compound, method, remark, work of separation [J/m²]
bilayer RbCSeO3F3, ML-r2SCAN+rVV10, this method failed a lab check, 0.165
bilayer VRbP2S6, ML-r2SCAN+rVV10, this method failed a lab check, 0.224
bilayer CaPCd3, ML-r2SCAN+rVV10, this method failed a lab check, 0.393
bilayer SnPHO3, ML-r2SCAN+rVV10, this method failed a lab check, 0.320